Estimates for ideal, clean interfaces

{"formula": "Pnma Sb2S3(101) on Pm-3m PbTiO3(110)", "xc": "ML-predicted r2SCAN+rVV10", "ideal work of separation (W_sep) [J/m^2]": 0.6}
{"formula": "hexagonal TaS2(0001)/L12 ThRh3(111) interface", "xc": "ML-predicted r2SCAN+rVV10", "ideal work of separation (W_sep) [J/m^2]": 2.4}
{"formula": "hexagonal FeSn(10-10)/cubic HgF2(111) interface", "xc": "ML-predicted r2SCAN+rVV10", "remark": "this method failed a lab check: work of separation", "ideal work of separation (W_sep) [J/m^2]": 2.6}
{"formula": "B2 TbZn(110)/FeB-type ZrGe(001) interface", "xc": "ML-predicted r2SCAN+rVV10", "ideal work of separation (W_sep) [J/m^2]": 2.3}
{"formula": "α-Ga(001)/hexagonal ScB2(10-11) interface", "xc": "ML-predicted r2SCAN+rVV10", "ideal work of separation (W_sep) [J/m^2]": 2.3}
{"formula": "P-6m2 ZrTe(10-11) on P21 AsS2(100)", "xc": "ML-predicted r2SCAN+rVV10", "remark": "this method failed a lab check: work of separation", "ideal work of separation (W_sep) [J/m^2]": 2.3}
{"formula": "tetragonal Sn(100)/cubic TiIr3(100) interface", "xc": "ML-predicted r2SCAN+rVV10", "ideal work of separation (W_sep) [J/m^2]": 3.7}
{"formula": "hexagonal NiAs(10-10)/cubic VH2(111) interface", "xc": "ML-predicted r2SCAN+rVV10", "ideal work of separation (W_sep) [J/m^2]": 1.5}
{"formula": "Pm-3m ScAl3(111) on P21/c MoO2(10-1)", "xc": "ML-predicted r2SCAN+rVV10", "ideal work of separation (W_sep) [J/m^2]": 2.8}
{"formula": "cubic CoSi2(111)/hexagonal LiPd(10-11) interface", "xc": "ML-predicted r2SCAN+rVV10", "ideal work of separation (W_sep) [J/m^2]": 2.8}
{"formula": "Zn(0001) on TiAl-ended Ti3AlC(001) (antiperovskite structure)", "xc": "ML-predicted r2SCAN+rVV10", "remark": "this method has passed no lab check, and failed one on pairs that react", "separation work [J/m^2]": 2.1}
{"formula": "rhombohedral InF3(0001)/hexagonal AgCoO2(0001) interface", "xc": "ML-predicted r2SCAN+rVV10", "ideal work of separation (W_sep) [J/m^2]": 1}